Learned estimates of DFT results for known or invented materials

the VN (100)/1L arsenene junction was studied in ML-r2SCAN+rVV10, where its unrelaxed work of adhesion equals 0.66 J m-2. monolayer SnS on Rh(111) was studied in ML-r2SCAN+rVV10, where its unrelaxed work of adhesion equals 2.05 J m-2. Within ML-r2SCAN+rVV10, monolayer PdSe2 on Fe(110) is found to have an unrelaxed work of adhesion of 3.82 J m-2. the NbC (100)/1L SnO junction was studied in ML-r2SCAN+rVV10, where its unrelaxed work of adhesion equals 0.66 J m-2. the Pd (100)/1L BiOBr junction was studied in ML-r2SCAN+rVV10, where its unrelaxed work of adhesion equals 0.80 J m-2. the TiN (100)/1L HfSe2 junction was studied in ML-r2SCAN+rVV10, where its unrelaxed work of adhesion equals 0.90 J m-2. Within ML-r2SCAN+rVV10, the Al (100)/1L BiOBr junction is found to have an unrelaxed work of adhesion of 0.26 J m-2. Within ML-r2SCAN+rVV10, the ZrSiS/1L WS2 junction is found to have an unrelaxed work of adhesion of 0.30 J m-2. Within ML-r2SCAN+rVV10, monolayer SnS2 on W(110) is found to have an unrelaxed work of adhesion of 7.60 J m-2. Within ML-r2SCAN+rVV10, the Nb2CS2/1L BiOI junction is found to have an unrelaxed work of adhesion of 0.26 J m-2. Within ML-r2SCAN+rVV10, the In (001)/1L PbI2 junction is found to have an unrelaxed work of adhesion of 0.24 J m-2. the ZrSiTe/1L WSi2N4 junction was studied in ML-r2SCAN+rVV10, where its unrelaxed work of adhesion equals 0.29 J m-2. Within ML-r2SCAN+rVV10, the TiN (100)/1L InSe junction is found to have an unrelaxed work of adhesion of 0.60 J m-2. Within ML-r2SCAN+rVV10, the NbC (100)/1L Sb2Te3 junction is found to have an unrelaxed work of adhesion of 0.68 J m-2. Within ML-r2SCAN+rVV10, monolayer SnS on Ir(111) is found to have an unrelaxed work of adhesion of 1.86 J m-2. Within ML-r2SCAN+rVV10, the ZrSiS/1L MoTe2 junction is found to have an unrelaxed work of adhesion of 0.32 J m-2. the Ta (110)/1L h-BN junction was studied in ML-r2SCAN+rVV10, where its unrelaxed work of adhesion equals 0.32 J m-2. the TaC (100)/1L WSi2N4 junction was studied in ML-r2SCAN+rVV10, where its unrelaxed work of adhesion equals 0.44 J m-2. the Td-WTe2/1L MoTe2 junction was studied in ML-r2SCAN+rVV10, where its unrelaxed work of adhesion equals 0.29 J m-2. Within ML-r2SCAN+rVV10, the MoSi2 (110)/1L HfS2 junction is found to have an unrelaxed work of adhesion of 0.76 J m-2. the W (100)/1L SnS2 junction was studied in ML-r2SCAN+rVV10, where its unrelaxed work of adhesion equals 7.99 J m-2. Within ML-r2SCAN+rVV10, monolayer SnS2 on Au(100) is found to have an unrelaxed work of adhesion of 0.76 J m-2. Within ML-r2SCAN+rVV10, the ZrSiSe/1L GaTe junction is found to have an unrelaxed work of adhesion of 0.28 J m-2. monolayer MoS2 on TaS2 was studied in ML-r2SCAN+rVV10, where its unrelaxed work of adhesion equals 0.32 J m-2. Within ML-r2SCAN+rVV10, monolayer GeSe on Ir(111) is found to have an unrelaxed work of adhesion of 2.07 J m-2. monolayer MoSSe (Se side down) on Ni(111) was studied in ML-r2SCAN+rVV10, where its unrelaxed work of adhesion equals 1.20 J m-2. Within ML-r2SCAN+rVV10, monolayer WSe2 on Zn(10-10) is found to have an unrelaxed work of adhesion of 0.40 J m-2. Within ML-r2SCAN+rVV10, monolayer PbI2 on In(101) is found to have an unrelaxed work of adhesion of 0.26 J m-2. the TiTe2/1L SnS junction was studied in ML-r2SCAN+rVV10, where its unrelaxed work of adhesion equals 0.33 J m-2. the Re (0001)/1L Bi2Te3 junction was studied in ML-r2SCAN+rVV10, where its unrelaxed work of adhesion equals 1.71 J m-2. the NiSi2 (111)/1L WSi2N4 junction was studied in ML-r2SCAN+rVV10, where its unrelaxed work of adhesion equals 0.32 J m-2. Within ML-r2SCAN+rVV10, the Zn (0001)/1L GeS junction is found to have an unrelaxed work of adhesion of 0.54 J m-2.